Surrogate-model predictions

| formula | symmetry | case | functional | remark | result |
|---|---|---|---|---|---|
| alpha-quartz O2Si | - | Na interstitial defect next to a Mg-on-Si substitution | estimated DFT-HSE06 | - | Eb (> 0 is attractive) for Mg_Si[0] + Na_i[+1] ⇌ (Mg_Si-Na_i)[+1] 0.99 eV |
| zincblende Si0.5Ge0.5 | - | Fe interstitial defect next to a vacant Si site, alloy in an ordered configuration | estimated DFT-HSE06 | - | Eb (> 0 is attractive) for Va_Si[0] + Fe_i[+1] ⇌ (Va_Si-Fe_i)[+1] 1.08 eV |
| bixbyite In2O3 | Ia-3 | Li on In's site next to Na on In's site | ML-DFT-HSE06 | - | Eb (> 0 is attractive) for Li_In[+1] + Na_In[0] ⇌ (Li_In-Na_In)[+1] 1.61 eV |
| FOY | R-3m | Ru_i diffusion, rhombohedral, net charge 0 | surrogate DFT-r2SCAN | - | migration barrier 1.75 eV |
| ceria (CeO2) | - | Sc-on-Ce substitution next to a Be-on-Ce substitution | ML-DFT-HSE06 | - | Eb (> 0 is attractive) for Be_Ce[+1] + Sc_Ce[+1] ⇌ (Be_Ce-Sc_Ce)[+2] 0.93 eV |
| molybdenite (MoS2) | P63/mmc | Be interstitial defect next to a C-on-Mo substitution | ML-predicted DFT-HSE06 | - | Eb (> 0 is attractive) for C_Mo[−1] + Be_i[+1] ⇌ (C_Mo-Be_i)[0] 3.02 eV |
| wurtzite OZn | P63mc | vacant Zn site next to a Sc-on-Zn substitution | surrogate DFT-HSE06 | shallow levels aren't counted | acceptor level (0/−1) above Ev 0.69 eV |
| ZB InP | - | Mn interstitial defect next to a Be-on-In substitution | ML-predicted DFT-HSE06 | - | Eb (> 0 is attractive) for neutral defects 1.72 eV |
| C | Fd-3m | Na interstitial defect next to a substitutional S impurity | ML-DFT-HSE06 | - | Eb (> 0 is attractive) for S_C[−1] + Na_i[+1] ⇌ (S_C-Na_i)[0] 2.54 eV |
| m-HfO2 | - | P-on-O substitution next to a P-on-Hf substitution | ML-DFT-HSE06 | - | Eb (> 0 is attractive) for P_Hf[+1] + P_O[+3] ⇌ (P_Hf-P_O)[+4] 2.11 eV |
| CdTe | F-43m | diffusion of Cd-site Sn via Cd vacancies, zinc-blende, net charge 0 | estimated DFT-HSE06 | - | migration barrier 1.43 eV |
| zircon-type HfO4Si | - | H interstitial defect next to a Mo-on-Si substitution | ML-DFT-HSE06 | shallow levels aren't counted | donor level (+1/0) below Ec 3.18 eV |
| 4H-CSi | - | Cu interstitial defect next to a Cl-on-C substitution | surrogate DFT-HSE06 | - | Eb (> 0 is attractive) for Cl_C[+1] + Cu_i[+1] ⇌ (Cl_C-Cu_i)[+2] 1.14 eV |
| h-BN | P63/mmc | Ge on B's site next to Si on B's site | ML-predicted DFT-HSE06 | - | Eb (> 0 is attractive) for neutral defects 1.41 eV |
| monoclinic O2Zr | - | Ta-on-Zr substitution next to a C-on-Zr substitution | ML-DFT-HSE06 | - | Eb (> 0 is attractive) for C_Zr[+2] + Ta_Zr[+1] ⇌ (C_Zr-Ta_Zr)[+3] 0.11 eV |
| α-SnO | P4/nmm | Ta on Sn's site next to interstitial Fe | ML-predicted DFT-HSE06 | - | Eb (> 0 is attractive) for Ta_Sn[+1] + Fe_i[0] ⇌ (Ta_Sn-Fe_i)[+1] 0.09 eV |
| monoclinic Ga2O3 | - | Mn interstitial defect next to a Cl-on-O substitution | ML-estimated DFT-HSE06 | - | Eb (> 0 is attractive) for Cl_O[+1] + Mn_i[0] ⇌ (Cl_O-Mn_i)[+1] -0.09 eV |
| O2Ti | I41/amd | Ru_i diffusion, anatase, net charge 0 | ML-estimated DFT-HSE06 | - | migration barrier 1.4 eV |
| NZr | Fm-3m | diffusion of N-site Bi via N vacancies, rock-salt | ML-predicted DFT-r2SCAN | - | migration barrier 3.92 eV |
| theta-Al2O3 | - | N-on-O substitution next to a C-on-O substitution | ML-predicted DFT-HSE06 | - | Eb (> 0 is attractive) for neutral defects 1.83 eV |
| rhombohedral perovskite AlLaO3 | - | Y-on-Al substitution next to a Sb-on-La substitution | surrogate DFT-HSE06 | shallow levels aren't counted | transition level (0/−2) above Ev 4.6 eV |
| hexagonal La2O3 | P-3m1 | Sr on La's site next to interstitial Na | ML-predicted DFT-HSE06 | - | Eb (> 0 is attractive) for Sr_La[0] + Na_i[+1] ⇌ (Sr_La-Na_i)[+1] 0.23 eV |
| zincblende AlAs | - | Li-on-Al substitution next to a Ba-on-Al substitution | ML-DFT-HSE06 | shallow levels aren't counted | double acceptor level (−1/−2) above Ev 1.09 eV |
| LiTaO3 | R3c | Ge migration by the interstitial mechanism, rhombohedral, charge 0 | ML-estimated DFT-HSE06 | - | migration barrier 0.87 eV |
| cubic Sc2O3 | Ia-3 | Na on Sc's site next to interstitial Na | surrogate DFT-HSE06 | - | Eb (> 0 is attractive) for EF at the CBM 0.55 eV |
| ZrSiO4 | I41/amd | Be on Zr's site next to Se on O's site | ML-estimated DFT-HSE06 | - | Eb (> 0 is attractive) for neutral defects 3.41 eV |
| CuAu-type In0.5Ga0.5As | - | N interstitial defect next to a Zn-on-Ga substitution, alloy in an ordered configuration | ML-DFT-HSE06 | - | Eb (> 0 is attractive) for EF at the VBM 0.61 eV |
| wurtzite BeO | - | Mg-on-Be substitution next to a Li-on-Be substitution | ML-predicted DFT-HSE06 | - | Eb (> 0 is attractive) for Li_Be[−1] + Mg_Be[0] ⇌ (Li_Be-Mg_Be)[−1] -0.08 eV |
| InGaZnO4 | P2/m | Si on Zn's site next to Sn on In's site, an ordered alloy | ML-estimated DFT-HSE06 | - | Eb (> 0 is attractive) for Si_Zn[+2] + Sn_In[+1] ⇌ (Si_Zn-Sn_In)[+3] -0.65 eV |
| w-AlN | - | Ta-on-Al substitution next to a Sc-on-Al substitution | ML-predicted DFT-HSE06 | - | Eb (> 0 is attractive) for Sc_Al[0] + Ta_Al[0] ⇌ (Sc_Al-Ta_Al)[0] 0.42 eV |
| Cu2O | Pn-3m | H interstitial defect next to a C interstitial defect | ML-DFT-HSE06 | - | Eb (> 0 is attractive) for C_i[+1] + H_i[0] ⇌ (C_i-H_i)[+1] 1.84 eV |
| hexagonal GaN | - | Mo-on-Ga substitution next to a Fe-on-Ga substitution | ML-estimated DFT-HSE06 | - | Eb (> 0 is attractive) for Fe_Ga[−1] + Mo_Ga[0] ⇌ (Fe_Ga-Mo_Ga)[−1] 0.29 eV |